ML estimates for known or invented materials (not simulated directly)

Q: What does ML-r2SCAN with hybrid band edges give for amorphous Ta0.8Ca0.2O2.2 on 4H-SiC (remark: a learned potential made the glass; this method failed a lab check)?
A: The electron barrier is 0.34 eV.

Q: What does ML-r2SCAN with hybrid band edges give for an a-Nb0.9La0.1O2.4/SiGe gate stack (remark: a learned potential made the glass; this method failed a lab check)?
A: The electron barrier is 0.57 eV.

Q: What does ML-r2SCAN with hybrid band edges give for an a-Ta0.8Hf0.2O2.06N0.23/GaN gate stack (remark: a learned potential made the glass; this method failed a lab check)?
A: The electron barrier is 1.11 eV.

Task: estimate the ML-r2SCAN with hybrid band edges result for an a-Y0.9Al0.1O1.29N0.14/GaN gate stack (remark: a learned potential made the glass; this method failed a lab check).
Answer: electron barrier 1.38 eV

Task: estimate the ML-r2SCAN with hybrid band edges result for an a-GaNbO4/4H-SiC gate stack (remark: a learned potential made the glass; this method failed a lab check).
Answer: electron barrier 0.03 eV

Q: What does ML-r2SCAN with hybrid band edges give for an a-Si0.8Tm0.2O1.9/GaN gate stack (remark: a learned potential made the glass; this method failed a lab check; 4f levels left out)?
A: The electron barrier is 3.56 eV.

Q: What does ML-r2SCAN with hybrid band edges give for an a-Ga0.6Si0.4O1.03N0.44/4H-SiC gate stack (remark: a learned potential made the glass; this method failed a lab check)?
A: The electron barrier is 0.05 eV.

Q: What does ML-r2SCAN with hybrid band edges give for amorphous Tm0.7P0.3O1.8 on 4H-SiC (remark: a learned potential made the glass; this method failed a lab check; 4f levels left out)?
A: The electron barrier is 1.62 eV.

Q: What does ML-r2SCAN with hybrid band edges give for an a-Y0.8Al0.2O1.5/InGaAs2 gate stack (remark: a learned potential made the glass; this method failed a lab check)?
A: The electron barrier is 2.76 eV.

Task: estimate the ML-r2SCAN with hybrid band edges result for an a-Al0.6Hf0.4O1.24N0.31/monolayer WS2 gate stack (remark: a learned potential made the glass; this method failed a lab check).
Answer: electron barrier 1.73 eV

Task: estimate the ML-r2SCAN with hybrid band edges result for an a-Ga0.9La0.1O1.09N0.27/monolayer WSe2 gate stack (remark: a learned potential made the glass; this method failed a lab check).
Answer: electron barrier -0.05 eV

Task: estimate the ML-r2SCAN with hybrid band edges result for an a-Lu0.6Ga0.4O1.09N0.27/Si gate stack (remark: a learned potential made the glass; this method failed a lab check).
Answer: electron barrier 0.90 eV

Q: What does ML-r2SCAN with hybrid band edges give for an a-Lu0.7Si0.3O1.65/monolayer MoS2 gate stack (remark: a learned potential made the glass; this method failed a lab check)?
A: The electron barrier is 3.10 eV.

Task: estimate the ML-r2SCAN with hybrid band edges result for an a-Mg0.7Ga0.3O1.15/Si3Ge gate stack (remark: a learned potential made the glass; this method failed a lab check).
Answer: electron barrier 0.92 eV

Q: What does ML-r2SCAN with hybrid band edges give for an a-Y0.6Nb0.4O1.16N0.5/monolayer MoTe2 gate stack (remark: a learned potential made the glass; this method failed a lab check)?
A: The electron barrier is 1.48 eV.

Task: estimate the ML-r2SCAN with hybrid band edges result for an a-Hf0.5Ba0.5O1.09As0.27/4H-SiC gate stack (remark: a learned potential made the glass; this method failed a lab check).
Answer: electron barrier 0.30 eV

Q: What does ML-r2SCAN with hybrid band edges give for an a-Ge0.6Hf0.4O2/Ge gate stack (remark: a learned potential made the glass; this method failed a lab check)?
A: The electron barrier is 1.93 eV.

Task: estimate the ML-r2SCAN with hybrid band edges result for an a-La0.6Ta0.4O1.9/Ga2AsP gate stack (remark: a learned potential made the glass; this method failed a lab check).
Answer: electron barrier 1.54 eV

Task: estimate the ML-r2SCAN with hybrid band edges result for an a-La0.9Ta0.1O1.6/monolayer MoS2 gate stack (remark: a learned potential made the glass; this method failed a lab check).
Answer: electron barrier 3.73 eV

Task: estimate the ML-r2SCAN with hybrid band edges result for amorphous AlTaO4 on Ge (remark: a learned potential made the glass; this method failed a lab check).
Answer: electron barrier 2.15 eV

Q: What does ML-r2SCAN with hybrid band edges give for an a-Sm0.6Hf0.4O1.7/GaN gate stack (remark: a learned potential made the glass; this method failed a lab check; 4f levels left out)?
A: The electron barrier is 1.59 eV.

Q: What does ML-r2SCAN with hybrid band edges give for amorphous Hf0.7Sr0.3O1.7 on monolayer WS2 (remark: a learned potential made the glass; this method failed a lab check)?
A: The electron barrier is 2.94 eV.

Task: estimate the ML-r2SCAN with hybrid band edges result for an a-Sc2Sn2O7/GaN gate stack (remark: a learned potential made the glass; this method failed a lab check).
Answer: electron barrier -0.01 eV

Task: estimate the ML-r2SCAN with hybrid band edges result for an a-Tm0.9Y0.1O1.5/GaN gate stack (remark: a learned potential made the glass; this method failed a lab check; 4f levels left out).
Answer: electron barrier 1.35 eV

Q: What does ML-r2SCAN with hybrid band edges give for an a-Ga0.8Si0.2O1.16N0.29/4H-SiC gate stack (remark: a learned potential made the glass; this method failed a lab check)?
A: The electron barrier is -0.58 eV.

Task: estimate the ML-r2SCAN with hybrid band edges result for an a-Si0.9Ge0.1O2/monolayer WS2 gate stack (remark: a learned potential made the glass; this method failed a lab check).
Answer: electron barrier 2.47 eV

Q: What does ML-r2SCAN with hybrid band edges, after melting in r2SCAN give for amorphous Ge0.6Zr0.4O2 on 4H-SiC (remark: this method failed a lab check)?
A: The electron barrier is 0.51 eV.

Task: estimate the ML-r2SCAN with hybrid band edges result for an a-LaSmO3/4H-SiC gate stack (remark: a learned potential made the glass; this method failed a lab check; 4f levels left out).
Answer: electron barrier -0.14 eV

Task: estimate the ML-r2SCAN with hybrid band edges result for an a-P2Ti2O9/InSb gate stack (remark: a learned potential made the glass; this method failed a lab check).
Answer: electron barrier 2.28 eV

Task: estimate the ML-r2SCAN with hybrid band edges result for an a-Lu0.6Sr0.4O0.79N0.34/InP gate stack (remark: a learned potential made the glass; this method failed a lab check).
Answer: electron barrier 1.52 eV

Q: What does ML-r2SCAN with hybrid band edges give for an a-Mg0.6N0.4O1.6/GaN gate stack (remark: a learned potential made the glass; this method failed a lab check)?
A: The electron barrier is 2.17 eV.

Q: What does ML-r2SCAN with hybrid band edges give for an a-Hf0.9Zr0.1O1.71N0.19/GaN gate stack (remark: a learned potential made the glass; this method failed a lab check)?
A: The electron barrier is 1.52 eV.